Values estimated by a neural network for known or invented materials:

Within ML-r2SCAN+rVV10 with HSE06 band edges, monolayer TiS3 on Re(0001) (remark: this method failed a lab check) is found to have a Schottky barrier Φ_n of 0.02 eV. 1L-SnO on a CoSi2(111) electrode was studied in ML-r2SCAN+rVV10 with HSE06 band edges (remark: this method failed a lab check), where its Schottky barrier Φ_n equals 1.58 eV. Within ML-r2SCAN+rVV10 with HSE06 band edges, 1L-TiS3 on a Ru(0001) electrode (remark: this method failed a lab check) is found to have a Schottky barrier Φ_n of 0.09 eV. Within ML-r2SCAN+rVV10 with HSE06 band edges, 1L-PtTe2 on a Pt(110) electrode (remark: this method failed a lab check) is found to have a Schottky barrier Φ_n of 1.02 eV. monolayer SnO on Ti(0001) was studied in ML-r2SCAN+rVV10 with HSE06 band edges (remark: this method failed a lab check), where its Schottky barrier Φ_n equals 1.63 eV. Within ML-r2SCAN+rVV10 with HSE06 band edges, monolayer PdS2 on NiSi2(110) (remark: this method failed a lab check) is found to have a Schottky barrier Φ_n of 0.68 eV. Within ML-r2SCAN+rVV10 with HSE06 band edges, monolayer SnS2 on Td-WTe2 (remark: this method failed a lab check) is found to have a Schottky barrier Φ_n of 0.26 eV. 1L-SnS on a Cu(110) electrode was studied in ML-r2SCAN+rVV10 with HSE06 band edges (remark: this method failed a lab check), where its Schottky barrier Φ_n equals 0.72 eV.